Estimates from a network trained on simulations for materials that may not exist (not calculations).

At the ML-r2SCAN+rVV10 with HSE06 band edges level, Al(110)/ML HfS2 (remark: this method failed a lab check) shows an n-type Schottky barrier of 0.26 eV.

At the ML-r2SCAN+rVV10 with HSE06 band edges level, Au(111)/ML GaSe (remark: this method failed a lab check) shows an n-type Schottky barrier of 1.03 eV.

At the ML-r2SCAN+rVV10 with HSE06 band edges level, VSe2/ML PtTe2 (remark: this method failed a lab check) shows an n-type Schottky barrier of 0.83 eV.

At the ML-r2SCAN+rVV10 with HSE06 band edges level, graphite/ML GeSe (remark: this method failed a lab check) shows an n-type Schottky barrier of 1.40 eV.

At the ML-r2SCAN+rVV10 with HSE06 band edges level, NbN(100)/ML phosphorene (remark: this method failed a lab check) shows an n-type Schottky barrier of 0.16 eV.

At the ML-r2SCAN+rVV10 with HSE06 band edges level, In(101)/ML WSi2N4 (remark: this method failed a lab check) shows an n-type Schottky barrier of 0.76 eV.

According to ML-r2SCAN+rVV10 with HSE06 band edges, RhTe2/ML MoSi2N4 (remark: this method failed a lab check) has an n-type Schottky barrier of 1.43 eV.

According to ML-r2SCAN+rVV10 with HSE06 band edges, Ru(10-11)/ML InSe (remark: this method failed a lab check) has an n-type Schottky barrier of 0.98 eV.

According to ML-r2SCAN+rVV10 with HSE06 band edges, Pt(100)/ML BiOI (remark: this method failed a lab check) has an n-type Schottky barrier of -0.25 eV.

At the ML-r2SCAN+rVV10 with HSE06 band edges level, monolayer PdS2 on RuAl(110) (remark: this method failed a lab check) shows an n-type Schottky barrier of 0.83 eV.

At the ML-r2SCAN+rVV10 with HSE06 band edges level, TaS2/ML BiOI (remark: this method failed a lab check) shows an n-type Schottky barrier of 1.22 eV.

According to ML-r2SCAN+rVV10 with HSE06 band edges, Bi(01-12)/ML Bi2Te3 (remark: this method failed a lab check) has an n-type Schottky barrier of -0.65 eV.

According to ML-r2SCAN+rVV10 with HSE06 band edges, Ir(100)/ML SnS (remark: this method failed a lab check) has an n-type Schottky barrier of 0.80 eV.

At the ML-r2SCAN+rVV10 with HSE06 band edges level, monolayer SnS on TiS2 (remark: this method failed a lab check) shows an n-type Schottky barrier of 1.89 eV.

According to ML-r2SCAN+rVV10 with HSE06 band edges, PdBi2/ML BiOBr (remark: this method failed a lab check) has an n-type Schottky barrier of -0.44 eV.

According to ML-r2SCAN+rVV10 with HSE06 band edges, TiC(100)/ML MoSi2N4 (remark: this method failed a lab check) has an n-type Schottky barrier of 0.77 eV.

According to ML-r2SCAN+rVV10 with HSE06 band edges, Hf(0001)/ML MoTe2 (remark: this method failed a lab check) has an n-type Schottky barrier of 0.61 eV.

At the ML-r2SCAN+rVV10 with HSE06 band edges level, RuAl(110)/ML MoTe2 (remark: this method failed a lab check) shows an n-type Schottky barrier of 0.68 eV.

At the ML-r2SCAN+rVV10 with HSE06 band edges level, monolayer PbI2 on Ni(100) (remark: this method failed a lab check) shows an n-type Schottky barrier of 1.00 eV.

At the ML-r2SCAN+rVV10 with HSE06 band edges level, monolayer ZrS3 on CoSi2(111) (remark: this method failed a lab check) shows an n-type Schottky barrier of 0.39 eV.

At the ML-r2SCAN+rVV10 with HSE06 band edges level, monolayer α-In2Se3 (tetrahedral In down) on Ta2Se (remark: this method failed a lab check) shows an n-type Schottky barrier of 0.13 eV.

According to ML-r2SCAN+rVV10 with HSE06 band edges, Mo(100)/ML GeSe (remark: this method failed a lab check) has an n-type Schottky barrier of 1.01 eV.

According to ML-r2SCAN+rVV10 with HSE06 band edges, monolayer TiS3 on Ca2N (remark: this method failed a lab check) has an n-type Schottky barrier of 0.13 eV.

At the ML-r2SCAN+rVV10 with HSE06 band edges level, PdBi2/ML SnO (remark: this method failed a lab check) shows an n-type Schottky barrier of 1.54 eV.

At the ML-r2SCAN+rVV10 with HSE06 band edges level, VS2/ML phosphorene (remark: this method failed a lab check) shows an n-type Schottky barrier of 1.28 eV.

According to ML-r2SCAN+rVV10 with HSE06 band edges, Ag(110)/ML h-BN (remark: this method failed a lab check) has an n-type Schottky barrier of 2.31 eV.

At the ML-r2SCAN+rVV10 with HSE06 band edges level, Pb(100)/ML ZrNCl (remark: this method failed a lab check) shows an n-type Schottky barrier of 0.17 eV.

According to ML-r2SCAN+rVV10 with HSE06 band edges, monolayer HfS2 on Re(10-10) (remark: this method failed a lab check) has an n-type Schottky barrier of 0.55 eV.

At the ML-r2SCAN+rVV10 with HSE06 band edges level, Ag(110)/ML SnS2 (remark: this method failed a lab check) shows an n-type Schottky barrier of 0.14 eV.

According to ML-r2SCAN+rVV10 with HSE06 band edges, TaN(100)/ML WSSe (S side down) (remark: this method failed a lab check) has an n-type Schottky barrier of 0.42 eV.

At the ML-r2SCAN+rVV10 with HSE06 band edges level, monolayer MoTe2 on Rh(111) (remark: this method failed a lab check) shows an n-type Schottky barrier of 0.81 eV.

At the ML-r2SCAN+rVV10 with HSE06 band edges level, monolayer BiOI on Ti2CCl2 (remark: this method failed a lab check) shows an n-type Schottky barrier of -0.04 eV.